Output of a DFT surrogate for materials that may not exist (not simulated directly):

formula; space group; method; r²SCAN bandgap excluding SOC [eV]
monoclinic Rb2CsBP2; C2/c; ML-DFT-r2SCAN; 2.02